crystal; theory; remark; barrier height Φ_Bn [eV]
CuGa2 on Si(001), with segregated Li; ML-r²SCAN with HSE06 band edges; this method failed a lab check; 0.43
ZrNi2Ga on diamond(001); ML-r²SCAN with HSE06 band edges; this method failed a lab check; 4.15
RuGa contact on ZnSe (001); ML-r²SCAN with HSE06 band edges; this method failed a lab check; 1.21
Mo5Si3 contact on Ge (110); ML-r²SCAN with HSE06 band edges; this method failed a lab check; 0.55
NbPd3 on AlGaAs2(001); ML-r²SCAN with HSE06 band edges; this method failed a lab check; 0.92
ScRh on β-Ga2O3(001); ML-r²SCAN with HSE06 band edges; this method failed a lab check; -0.11
Er5Si3 contact on Si (110); ML-r²SCAN with HSE06 band edges; "this method failed a lab check; 4f levels left out"; 0.36
ZrPd3 contact on GaN (0001); ML-r²SCAN with HSE06 band edges; this method failed a lab check; 1.22
Li contact on AlN (0001); ML-r²SCAN with HSE06 band edges; this method failed a lab check; 1.92
NbAl3 contact on CdSe (0001); ML-r²SCAN with HSE06 band edges; this method failed a lab check; -0.40
YGe contact on ZnO (000-1); ML-r²SCAN with HSE06 band edges; this method failed a lab check; 0.02
Gd3Si5 contact on c-BN (110); ML-r²SCAN with HSE06 band edges; "this method failed a lab check; 4f levels left out"; 2.57